Surrogate-model predictions

rock-salt magnesium monoxide, F_O–I_O center
functional: surrogate HSE06
binding energy of the complex (F_O[+] + I_O[-] ⇌ (F_O-I_O)[0], energy cost of separating the pair): 1.01 eV

hafnium(IV) silicate (space group I41/amd), La_Si–N_O center
functional: ML-HSE06
binding energy of the complex (La_Si[0] + N_O[+] ⇌ (La_Si-N_O)[+], energy cost of separating the pair): 2.35 eV

MoS2 (space group P63/mmc), W migration by the interstitial mechanism, bulk 2H, charge 0
functional: estimated HSE06
migration barrier: 1.52 eV

cubic yttrium sesquioxide, Ta_Y–V_O center
functional: surrogate HSE06
binding energy of the complex (Ta_Y[0] + V_O[-] ⇌ (Ta_Y-V_O)[-], energy cost of separating the pair): 0.84 eV

elemental silicon (space group Fd-3m), vanadium interstitial migration, diamond-cubic, charge state +1
functional: ML-estimated r²SCAN
migration barrier: 1.18 eV

indium gallium zinc oxide (space group P2/m), Ti_Ga–Cr_i center, compositionally ordered alloy
functional: ML-predicted HSE06
binding energy of the complex (Ti_Ga[+] + Cr_i[0] ⇌ (Ti_Ga-Cr_i)[+], energy cost of separating the pair): 0.19 eV

wurtzite aluminium nitride, B_Al–Fe_Al center
functional: ML-HSE06
binding energy of the complex (EF = Ev + Eg/2, energy cost of separating the pair): 0.15 eV

boron nitride (space group F-43m), V_B–Cl_i center
functional: estimated HSE06
binding energy of the complex (V_B[2-] + Cl_i[+] ⇌ (V_B-Cl_i)[-], energy cost of separating the pair): 5.97 eV

alpha-tin(II) oxide, Mn_i–Sn_i center
functional: surrogate HSE06
binding energy of the complex (Mn_i[+] + Sn_i[0] ⇌ (Mn_i-Sn_i)[+], energy cost of separating the pair): 0.85 eV

tetragonal rutile tin(IV) oxide, Lu_Sn–H_i center
functional: ML-HSE06
remark: shallow levels aren't counted
donor level (+/0) above Ev: 0.37 eV

indium monophosphide (space group F-43m), Pd interstitial migration, zinc-blende, charge state +2
functional: ML-predicted HSE06
migration barrier: 0.82 eV

zinc-blende Si0.5Ge0.5, B_Ge–Fe_i center, compositionally ordered alloy
functional: estimated HSE06
remark: shallow levels aren't counted
acceptor level (0/-) above Ev: 0.92 eV

rutile titanium(IV) oxide, Cu_i–H_i center
functional: estimated HSE06
binding energy of the complex (Cu_i[2+] + H_i[+] ⇌ (Cu_i-H_i)[3+], energy cost of separating the pair): 0.04 eV

monoclinic zirconium(IV) oxide (space group P21/c), B_Zr–Ge_Zr center
functional: ML-HSE06
remark: shallow levels aren't counted
double donor level (2+/+) above Ev: 0.51 eV

tantalum(IV) carbide (space group Fm-3m), V_C-mediated Zr_C diffusion, rock-salt
functional: ML-predicted r²SCAN
migration barrier: 4.2 eV

wurtzite gallium mononitride, Hf_Ga–Mn_Ga center
functional: surrogate HSE06
binding energy of the complex (Hf_Ga[+] + Mn_Ga[-] ⇌ (Hf_Ga-Mn_Ga)[0], energy cost of separating the pair): 0.62 eV

nickel disilicide (space group Fm-3m), V_Si-mediated Pt_Si diffusion, fluorite-type
functional: ML-predicted r²SCAN
migration barrier: 1.97 eV

4H-carborundum, Te_C–Ti_Si center
functional: ML-estimated HSE06
binding energy of the complex (Te_C[2+] + Ti_Si[0] ⇌ (Te_C-Ti_Si)[2+], energy cost of separating the pair): 0.79 eV

germanium(IV) oxide (space group P42/mnm), As interstitial migration, rutile, charge state +1
functional: ML-HSE06
migration barrier: 0.78 eV

tungstenite (tungsten(IV) sulfide) (space group P63/mmc), Al_W–Ta_W center
functional: ML-HSE06
remark: shallow levels aren't counted
triple acceptor level (2-/3-) above Ev: 1.01 eV

B4 zinc monoxide, Cu_Zn–Ga_O center
functional: estimated HSE06
binding energy of the complex (Cu_Zn[0] + Ga_O[+] ⇌ (Cu_Zn-Ga_O)[+], energy cost of separating the pair): 1 eV

hafnium(IV) oxide (space group Pca21), N_O–Sc_Hf center
functional: estimated HSE06
binding energy of the complex (EF = Ev + Eg/2, energy cost of separating the pair): -0.37 eV

Si2N2O (space group Cmc21), As on N's site next to Sr on Si's site
functional: ML-predicted HSE06
binding energy of the complex (As_N[+] + Sr_Si[0] ⇌ (As_N-Sr_Si)[+], energy cost of separating the pair): 2.81 eV

zinc monosulfide (space group F-43m), Ta interstitial migration, zinc-blende, charge state +4
functional: surrogate r²SCAN
migration barrier: 1.58 eV